crystal  space group  system  theory  remark  result
In(101) on Al-ended Ti2AlC(0001) (211 MAX structure)  -  -  ML-r2SCAN+rVV10  this method failed a lab check  separation work 1.49 J/m2
Mo<sub>3</sub>CP  No. 63  -  ML-r2SCAN  without LO-TO splitting  highest-frequency Γ mode without LO–TO splitting 681 1/cm
ScPuO4  P21/c  -  ML-r2SCAN+U  -  estimated band-gap energy 1.42 eV
amorphous Sb25Ge24Si31As20  -  -  an ML model of a learned potential  -  density (d) 4.76 g/cc
SrZr<sub>0.5</sub>Hf<sub>0.5</sub>O<sub>3</sub>/SrZrO<sub>3</sub> heterojunction, strained to BaHf<sub>0.5</sub>Sn<sub>0.5</sub>O<sub>3</sub> (001)  -  -  an ML model of a dielectric-dependent hybrid + SOC  this method failed a lab check  VBM of SrZr<sub>0.5</sub>Hf<sub>0.5</sub>O<sub>3</sub> relative to SrZrO<sub>3</sub> 0.00 eV
Ga<sub>2</sub>InY<sub>3</sub>Ge<sub>3</sub>  No. 9  -  ML-revTPSS  -  estimated band-gap energy 0.00 eV
amorphous 91La<sub>2</sub>O<sub>3</sub>-9Al<sub>2</sub>O<sub>3</sub> (mol%)  -  -  ML-r2SCAN+rVV10  a learned potential made the glass  Young's modulus of elasticity 79 GPa
BaSb2F12  P-1  interstitial F  ML-HSE06  further charges may be stable  acceptor level (−/0) above E<sub>v</sub> 3.04 eV